Output of a DFT surrogate (not simulated directly).

ML-DFT (r2SCAN) run on GeSeS [I2_12_12_1], at 300 K finished: κ_lat without phonon-isotope scattering = 4.8 W/(m·K)
ML-DFT (r2SCAN) run on Zn3Ga10Te6As4Se6 [P2_1/m] finished: isotopically pure average lattice thermal conductivity at 300 K (r2SCAN, BTE) = 4.5 W/(m·K)
ML-r2SCAN+rVV10 run on TlInSnCl6 [P312], at 300 K finished: κ_lat without phonon-isotope scattering = 0.45 W/(m·K)
ML-r2SCAN+rVV10 run on Mg2Zn3P4 [I-4], temperature: 300 finished: isotopically pure average lattice thermal conductivity at 300 K (r2SCAN, BTE) = 3.8 W/(m·K)
ML-DFT (r2SCAN) run on MgY2S4 [Fd-3m], at 300 K finished: κ_lat without phonon-isotope scattering = 8.7 W/(m·K)
ML-DFT (r2SCAN) run on Th2Al3GaGe2N8 [Pc] finished: isotopically pure average lattice thermal conductivity at 300 K (r2SCAN, BTE) = 10.5 W/(m·K)
ML-r2SCAN+U run on Al2MnNiO6 [R-3], at 300 K finished: κ_lat without phonon-isotope scattering = 20.7 W/(m·K)
ML-r2SCAN+rVV10 run on Rb2AlTh2Te6 [C2/m], at 300 K finished: κ_lat without phonon-isotope scattering = 0.70 W/(m·K)
ML-DFT (r2SCAN) run on PdPtSe2 [Pmna], at 300 K finished: κ_lat without phonon-isotope scattering = 21.1 W/(m·K)
ML-r2SCAN+rVV10 run on Zn4Cd6Ge8Te15As12 [P2], at 300 K finished: κ_lat without phonon-isotope scattering = 2.01 W/(m·K)
ML-DFT (r2SCAN) run on double perovskite NaCa2IO6, at 300 K finished: κ_lat without phonon-isotope scattering = 2.83 W/(m·K)
ML-r2SCAN+rVV10 run on ZrW2O8 [C2/m] finished: isotopically pure average lattice thermal conductivity at 300 K (r2SCAN, BTE) = 3.21 W/(m·K)
ML-DFT (r2SCAN) run on Ca2LaTaO6 [R3], at 300 K finished: κ_lat without phonon-isotope scattering = 3.6 W/(m·K)
ML-DFT (r2SCAN) run on Mg2Si5O12 [P1], temperature: 300 finished: isotopically pure average lattice thermal conductivity at 300 K (r2SCAN, BTE) = 3.3 W/(m·K)
ML-DFT (r2SCAN) run on AgAl(SeO3)2 [Pna2_1], at 300 K finished: κ_lat without phonon-isotope scattering = 1.61 W/(m·K)
ML-DFT (r2SCAN) run on Ba7Ti(FeO3)6 [R-3], at 300 K finished: κ_lat without phonon-isotope scattering = 2.19 W/(m·K)
ML-r2SCAN+U run on K2NiF6 [Fm-3m], at 300 K finished: κ_lat without phonon-isotope scattering = 1.27 W/(m·K)
ML-DFT (r2SCAN) run on Na2MnO2 [Immm] finished: isotopically pure average lattice thermal conductivity at 300 K (r2SCAN, BTE) = 6.6 W/(m·K)
ML-r2SCAN+U run on InCrF6 [R-3], at 300 K finished: κ_lat without phonon-isotope scattering = 7.2 W/(m·K)
ML-DFT (r2SCAN) run on Ba2Ti6O11N2 [C2/m], at 300 K finished: κ_lat without phonon-isotope scattering = 3.20 W/(m·K)
ML-DFT (r2SCAN) run on YBi2O4Br [P4/mmm], at 300 K finished: κ_lat without phonon-isotope scattering = 7.1 W/(m·K)
ML-DFT (r2SCAN) run on Cs4RbCuO3 [C2/m], at 300 K finished: κ_lat without phonon-isotope scattering = 0.56 W/(m·K)
ML-r2SCAN+rVV10 run on Zn4Te3Se [P-1] finished: isotopically pure average lattice thermal conductivity at 300 K (r2SCAN, BTE) = 8.8 W/(m·K)
ML-r2SCAN+rVV10 run on MgAl2As2Te [Cmc2_1], temperature: 300 finished: isotopically pure average lattice thermal conductivity at 300 K (r2SCAN, BTE) = 17.1 W/(m·K)